Machine-learning estimates, not calculations

{"compound": "ScB2(11-20) [P6/mmm] grown on InPO4(011) [Cmcm]", "method": "surrogate r2SCAN+rVV10", "remark": "this method failed a lab check: work of separation", "W_sep [J/m^2]": 1.9}
{"compound": "Gd2BiO2(101) [I4/mmm] grown on ScPd3(100) [Pm-3m]", "method": "surrogate r2SCAN+rVV10", "W_sep [J/m^2]": 1.9}
{"compound": "Cu3Au(100) [Pm-3m] grown on Gd2BiO2(001) [I4/mmm]", "method": "surrogate r2SCAN+rVV10", "W_sep [J/m^2]": 2.7}
{"compound": "Au(110) [Fm-3m] grown on Nb3Pt(110) [Pm-3n]", "method": "surrogate r2SCAN+rVV10", "W_sep [J/m^2]": 4.1}
{"compound": "C2/m TaAs2(10-1) on I4/mmm TaNi2(001)", "method": "surrogate r2SCAN+rVV10", "W_sep [J/m^2]": 2.9}
{"compound": "VH2(111) [Fm-3m] grown on WN(0001) [P-6m2]", "method": "surrogate r2SCAN+rVV10", "W_sep [J/m^2]": 5.2}
{"compound": "Pmmn TaNi3(100) on I-42d SiO2(101)", "method": "surrogate r2SCAN+rVV10", "remark": "this method failed a lab check: work of separation", "W_sep [J/m^2]": 2.4}
{"compound": "ScNi2(100) [Fd-3m] grown on NaH(100) [Fm-3m]", "method": "surrogate r2SCAN+rVV10", "remark": "this method failed a lab check: work of separation", "W_sep [J/m^2]": 1.5}